Machine-learning estimates, not calculations

- monoclinic HfO2, C at an O site paired with W substituting for Hf: surrogate HSE06 binding energy (positive if they attract) (C_O(-1) + W_Hf(+1) → C_O–W_Hf(0)) 2.81 eV
- InGaZnO4 (space group P2/m), complex of germanium at a zinc site and a Li_Zn substitution, an ordered alloy: ML-estimated HSE06 binding energy (attraction positive) for Ge_Zn(+2) + Li_Zn(-1) → Ge_Zn–Li_Zn(+1) 0.83 eV
- β-Si3N4, In at a site normally held by Si paired with Na at an interstitial site at nearest-neighbour distance: estimated HSE06 equilibrium binding energy at mid-gap 0.78 eV
- alpha-quartz SiO2, C on Si's site next to Cu on Si's site: ML-HSE06 reaction energy gain for C_Si(0) + Cu_Si(-2) → C_Si–Cu_Si(-2) 0.92 eV
- wurtzite GaN (space group P63mc), F on N's site next to S on N's site: ML-estimated HSE06 neutral binding energy 0.69 eV
- HfZrO4 (space group Pc), 1NN complex of Ga occupying one Hf site with Re substituting for Zr, an ordered alloy: ML-HSE06 binding energy, neutral complex from neutral partners 3.09 eV
- wurtzite AlN, complex of Si at a N site and an extra, interstitial Be atom: ML-HSE06 pair binding energy for a Fermi level at the valence band's top -2.07 eV
- monoclinic Ga2O3, interstitial K next to an O interstitial: ML-HSE06 pair binding energy (K_i(+1) + O_i(-2) → K_i–O_i(-1)) 1.57 eV
- θ-Al2O3 (space group C2/m), Si occupying one Al site next to the Cd_Al substitutional defect: ML-estimated HSE06 energy gain upon Cd_Al(-1) + Si_Al(-1) → Cd_Al–Si_Al(-2) 0.09 eV
- hexagonal La2O3, carbon substituting for oxygen paired with rhenium at a lanthanum site: ML-HSE06 binding energy (positive if they attract) (C_O(-2) + Re_La(-1) → C_O–Re_La(-3)) 1.25 eV
- 4H-SiC (space group P63mc), substitutional Ga on the Si sublattice next to a Ni atom at an interstitial site: ML-estimated HSE06 binding energy at E_F = the valence band's top 0.98 eV
- silicon, 1NN complex of the O interstitial with Fe occupying one Si site: estimated HSE06 binding energy (positive if they attract) (Fe_Si(0) + O_i(0) → Fe_Si–O_i(0)) 0.36 eV
- monoclinic ZrO2, Li-on-Zr substitution and Ni at an interstitial site side by side: surrogate HSE06 energy released by the reaction Li_Zr(-2) + Ni_i(+2) → Li_Zr–Ni_i(0) 2.92 eV
- cubic BAs, nearest-neighbor pair of Mg in place of one B atom and a F_As substitution: ML-estimated HSE06 binding energy evaluated at the conduction band's bottom 1.58 eV
- diamond-cubic Ge, S at a Ge site paired with interstitial O: estimated HSE06 complex binding energy for total charge 0 0.62 eV
- rutile GeO2, Al on Ge's site next to P on Ge's site: estimated HSE06 pair binding energy for a Fermi level at the conduction band's bottom 0.46 eV